Estimates for ideal, clean interfaces

formula, functional, ideal work of separation (W_sep) [J/m²]
tetragonal lanthanum oxyfluoride (001) deposited on cubic TiPtGe(110), surrogate r²SCAN+rVV10, 1.56